Estimates, from a fitted model

Columns: ML-estimated modulus of rigidity [GPa]; ML-estimated Debye temperature Θ_D [K]; ML-estimated bulk modulus [GPa]
ordered CaSb1.5As0.5Ge = 18.2, 219, 44.4
Nb1.99Zr0.01AlC = 116, 559, 179
O9OsPtSr2Te = 43.2, 317, 96
La2C1.1724N1.7586 = 41.8, 312, 96
cobalt diboride = 136, 801, 255
calcium bismuthide = 20.0, 189, 38.3
H2O5TiZn2 [No. 44] = 28.2, 381, 76
DyInSr2 = 14.6, 173, 27.4
Ni0.25Pt0.75 = 84, 284, 256
Ce0.99Pr0.01 = 12.0, 134, 19.8
PrFe0.4Ru0.6PO = 62, 364, 117
CMnTi3 = 87, 508, 160
BaF3K = 19.4, 281, 40.1
RbGePO5 [P-1] = 41.6, 429, 67
CaRhSn = 33.6, 253, 78
V1.8Pt0.2Al20.2 [No. 227] = 46.7, 435, 92
Bi2Cr3 = 31.0, 208, 64
O7Tm2W2 = 80, 398, 177
Mn2SiC = 104, 611, 179
Cl2Mn5O12S4 = 22.7, 344, 49.5
Au2Pd = 39.2, 206, 174
LiBr0.8Cl0.2 = 16.9, 276, 27.7
NaFe0.4Ge1.6O4 = 32.7, 413, 83
Zr0.9Sc0.1O1.9174 = 87, 573, 185
Au5Sc = 40.9, 198, 144
GeHTa2 = 80, 319, 192
Ti20Al4Si3N13 = 126, 724, 205
Ag0.65Ge0.35 = 24.5, 220, 92
Mo0.99Nb0.01S2 = 39.2, 308, 54
Al0.03Si0.97H0.016O1.972 = 45.4, 609, 60
Sr5Ta1.8Nb2.2O15 = 66, 412, 126
Ti3Si0.57Ge0.43C2 = 135, 737, 172